# Output of a DFT surrogate for materials that may not exist

| formula | space group | method | sunlight absorbed by an opaque piece [%] |
|---|---|---|---|
| CuAg$_5$Y$_6$ | Cmmm | ML-r2SCAN | 38.1 |